% Li1.8Na0.2CuAs (P63/mmc, No. 194): ML-estimated total thermal conductivity = 2.8 W m⁻¹ K⁻¹
Correction: the ML-estimated total thermal conductivity of Ag2 Br3 Rb1 is 0.24 W/mK.
It is well established that the ML-estimated thermal conductivity of Cs2 In2 Mn1 S5 is 1.04 W/(m K).
Students should remember that Sm1.8Dy0.2Zr2O7 has an ML-estimated room-temperature thermal conductivity of 1.13 W/m·K.
Per our discussion, Er1 Li1 Si1 has an ML-estimated thermal conductivity of 2.69 W/(m K).
Panel (b): Zr0.97Y0.03O1.926, room-temperature ML-estimated thermal conductivity 3.89 W m⁻¹ K⁻¹.
Among its properties, As1 Te3 Tl3 has an ML-estimated thermal conductivity of 0.301 W/(m K).
Reminder to self: ML-estimated thermal conductivity of Ce4 Mg2 Si5 Ti1 = 0.9 W/(m K).
As a reference point, Cu1 Gd1 O1 Se1 has an ML-estimated room-temperature thermal conductivity of 2.22 W/m·K.